Values estimated by a neural network for known or invented materials (not simulated directly)

1. Cu$_{24}$Ge$_{7}$Te (Cmc2$_{1}$): ML-r²SCAN bulk modulus K 132 GPa
2. Pm-3m BaSnO3(100) on Fm-3m SrS(100): ML-r2SCAN+rVV10 with HSE06 band edges VBO (BaSnO$_{3}$ − SrS) -1.56 eV
3. Pm-3m TlBr(110) on Fm-3m Mg2Si(111): ML-r2SCAN+rVV10 (remark: this method failed a lab check) interfacial work of separation 0.60 J m-2
4. HfCu6 (Pnma), (101) surface: an ML model of the study of adsorption in HSE06 (starting from r2SCAN's structures) E$_{ads}$(H) from HSE06 -0.68 eV
5. cubic GeTe(100) on top of OsAl$_{2}$(001): ML-r2SCAN+rVV10 with HSE06 band edges VBO (GeTe − OsAl$_{2}$) 0.80 eV
6. Sr$_{2}$CdTeO$_{6}$ (Pc): ML-r2SCAN+U and HSE06 optical permittivity ε$_{opt}$ 3.61
7. Ca$_{6}$YRu$_{2}$O$_{12}$ (C2/m): ML-r²SCAN G 62 GPa
8. Ag2HfTiO5 (Cmm2), (131) surface, from the bulk band edges: ML-r²SCAN ionization potential 5.85 eV
9. (10$\bar{1}$2)-oriented Zn$_{4}$Ga$_{2}$O$_{7}$ surface (P6$_{3}$/mmc), from the bulk band edges: ML-HSE06 ionization potential 6.97 eV
10. La$_{3}$Zr$_{2}$ (R$\bar{3}$), La hopping between interstitial positions, path: the easiest: ML-r2SCAN on a learned potential's paths migration energy 0.22 eV
11. crystalline NiW on amorphous ZrO2: ML-r²SCAN (remark: a learned potential made the glass) unrelaxed W$_{ad}$ 3.09 J m-2
12. Hf$_{2}$MoO$_{7}$ (P2$_{1}$), O vacancy hopping, ion charge: -2, path: the easiest: ML-HSE06 on a learned potential's paths migration energy 0.79 eV